Estimates for ideal, clean interfaces

With surrogate r2SCAN+rVV10, we obtain for Pm-3m TmIn3(100) on Cmcm TaB(111) a separation work of 2.91 J/m2.
With surrogate r2SCAN+rVV10, we obtain for an IrO$_2$(110)/RhSi(100) junction a separation work of 2.5 J/m2.
With surrogate r2SCAN+rVV10, we obtain for TiN(001) (rock salt type) covered by Al(001) (remark: this method has passed no lab check, and failed one on pairs that react) an ideal work of separation (W$_{sep}$) of 1.35 J/m2.
With surrogate r2SCAN+rVV10, we obtain for a Pd$_3$Sn(111)/Mg(0001) junction a separation work of 2.32 J/m2.
Calculations on a K(110)/YRh$_2$(110) junction with surrogate r2SCAN+rVV10 yield a separation work of 1.14 J/m2.
Calculations on a TaB(010)/ScPO$_4$(110) junction with surrogate r2SCAN+rVV10 (remark: this method failed a lab check: work of separation) yield a separation work of 1.86 J/m2.
With surrogate r2SCAN+rVV10, we obtain for P-6m2 LiPd(10-10) on I-42d CuAlTe2(110) (remark: this method failed a lab check: work of separation) a separation work of 1.64 J/m2.
With surrogate r2SCAN+rVV10, we obtain for an Os(10$\bar{1}$1)/Zr$_2$InN(0001) junction a separation work of 5.71 J/m2.
Calculations on a hexagonal NbN(10$\bar{1}$0)/CoGe$_2$(111) junction with surrogate r2SCAN+rVV10 yield a separation work of 1.45 J/m2.
With surrogate r2SCAN+rVV10, we obtain for a MgCu$_2$(111)/TiSi(001) junction a separation work of 2.86 J/m2.
Calculations on In$_2$O$_3$(11$\bar{2}$0) (corundum structure) covered by NiAl(110) with surrogate r2SCAN+rVV10 (remark: this method failed a lab check: a work of adhesion's change between two substrates) yield an ideal work of separation (W$_{sep}$) of 1.91 J/m2.
With surrogate r2SCAN+rVV10, we obtain for a CuCrO$_2$(1$\bar{1}$02)/Mg$_2$GeO$_4$(110) junction a separation work of 1.05 J/m2.
Calculations on a PdGe(101)/Ru$_2$B$_3$(10$\bar{1}$2) junction with surrogate r2SCAN+rVV10 yield a separation work of 3.06 J/m2.
With surrogate r2SCAN+rVV10, we obtain for a TaTe$_4$(100)/ZrTe$_2$(0001) junction a separation work of 0.26 J/m2.
With surrogate r2SCAN+rVV10, we obtain for P63mc MoN(11-20) on Pm-3m SrHg(110) a separation work of 2.04 J/m2.
With surrogate r2SCAN+rVV10, we obtain for Fd-3m TiW(110) [bcc (110)] on Fm-3m Au(100) a separation work of 4.13 J/m2.
With surrogate r2SCAN+rVV10, we obtain for I4/mmm TiGa3(112) on Fm-3m ScB12(100) a separation work of 3.21 J/m2.
With surrogate r2SCAN+rVV10, we obtain for a Sn(110)/Ga$_4$GeO$_8$(20$\bar{1}$) junction (remark: this method failed a lab check: work of separation) a separation work of 0.63 J/m2.
With surrogate r2SCAN+rVV10, we obtain for P4/mmm FePt(100) on Fm-3m Cu(100) a separation work of 3.34 J/m2.
Calculations on a t-ZrO$_2$(101)/CdP$_2$(100) junction with surrogate r2SCAN+rVV10 yield a separation work of 0.59 J/m2.
With surrogate r2SCAN+rVV10, we obtain for Cmcm YGe(111) on P63/mmc Tc(10-10) a separation work of 3.21 J/m2.
Calculations on a Ni$_2$B(110)/TaO$_2$(110) junction with surrogate r2SCAN+rVV10 yield a separation work of 2.29 J/m2.
With surrogate r2SCAN+rVV10, we obtain for Pm-3n Mo3Ge(100) on Cmcm FeAl6(111) a separation work of 4.12 J/m2.
With surrogate r2SCAN+rVV10, we obtain for HfSi$_2$(101) (C49 type) covered by La(001) (remark: this method has passed no lab check, and failed one on pairs that react) an ideal work of separation (W$_{sep}$) of 2.51 J/m2.
Calculations on HfGeO$_4$(112) (scheelite type) covered by Cr(110) with surrogate r2SCAN+rVV10 (remark: this method failed a lab check: a work of adhesion's change between two substrates) yield an ideal work of separation (W$_{sep}$) of 2.78 J/m2.
Calculations on a PtCoO$_2$(0001)/YCu$_5$(0001) junction with surrogate r2SCAN+rVV10 yield a separation work of 5.98 J/m2.
Calculations on TiC(110) (rock salt type) covered by Nb(110) with surrogate r2SCAN+rVV10 (remark: this method has passed no lab check, and failed one on pairs that react) yield an ideal work of separation (W$_{sep}$) of 4.99 J/m2.
With surrogate r2SCAN+rVV10, we obtain for P4/mmm TaRu(111) on R-3m MoB2(10-14) a separation work of 4.24 J/m2.
With surrogate r2SCAN+rVV10, we obtain for a ZrB$_{12}$(111)/Cr$_3$C(010) junction a separation work of 6.87 J/m2.
Calculations on Sn(100) on PdSi(011) (MnP structure) with surrogate r2SCAN+rVV10 (remark: this method has passed no lab check, and failed one on pairs that react) yield an ideal work of separation (W$_{sep}$) of 1.55 J/m2.
With surrogate r2SCAN+rVV10, we obtain for a Fe(100)/GdSb(100) junction a separation work of 2.57 J/m2.
With surrogate r2SCAN+rVV10, we obtain for Pm-3m RuAl(100) on Pnnm CaBr2(010) (remark: this method failed a lab check: work of separation) a separation work of 1.03 J/m2.